Estimated by a model fitted to DFT

V (110)/Ru (10$\bar{1}$0) interface by ML-r2SCAN+rVV10 -> work of separation 6.05 J m⁻²
SrMg$_2$Sb$_2$ (0001)/hexagonal CdS (10$\bar{1}$0) interface by ML-r2SCAN+rVV10 -> work of separation 0.79 J m⁻²